Values estimated by a neural network for real and hypothetical materials (not calculations)

compound & symmetry & system & functional & remark & transition level above valence band (+1/0) [eV] \\
\hline
HfCoBi & F-43m & Ge on Hf's site & ML-hybrid DFT (HSE06) & further charges may be stable & 0.6 \\